Neural-network predictions for possibly hypothetical materials (not calculations)

With ML-HSE06, we obtain for a vacancy on the O sublattice in rhombohedral Cs3CO3F (space group R-3c) (remark: further charges may be stable) a transition level above valence band (+1/0) of 2.4 eV.

With ML-r2SCAN, we obtain for orthorhombic Bi3Tl2Rb3K4F18 (space group Immm) an electronic permittivity by r2SCAN of 2.5.